This document contains no calculations or measurements, only machine-learned estimates of what each named method would give. Some random noise has been added.

With exchange and correlation described by ML-HSE06, the pair stabilization energy (energy saved by combining two neutral defects into a neutral complex) for an extra Hf atom between lattice sites next to substitutional C on the O site in In2O3 is 3.2 eV.
In the ML-HSE06 description of the first-neighbour pair formed by Bi substituting for Se and the Br_Se substitutional defect in bulk 2H-WSe2, the pair stabilization energy (energy saved by combining two neutral defects into a neutral complex) is 1.2 eV.
ML-HSE06 puts the neutral complex binding energy for an extra C atom between lattice sites immediately neighbouring one C atom in place of a host B atom in bulk hexagonal BN at 3.1 eV.
Note on the nearest-neighbour configuration of a vacancy left by a missing Ti atom and substitutional Mo on the Ti site in tetragonal SrTiO3: pair dissociation energy (energy needed to split the neutral pair into isolated neutral defects) with ML-HSE06 is 2.5 eV.
[ML-HSE06] The neutral binding energy (referenced to the two isolated neutral defects, positive if pairing is favoured) for the Cu-on-Te substitution paired with O on the Mo sublattice at nearest-neighbour distance in monolayer MoTe2 is about 1.3 eV.
